Surrogate-model predictions

ML-predicted r2SCAN+rVV10 predicts that ZrB2(0001) [P6/mmm] with a NbB(001) [Cmcm] overlayer has a work of separation per unit area of 5.2 J m-2.
ML-predicted r2SCAN+rVV10 predicts that Sn(100) bonded to Al-terminated 211 MAX-structured Nb2AlC(0001) (remark: this method has passed no lab check, and failed one on pairs that react) has an interface separation energy of 1.84 J m-2.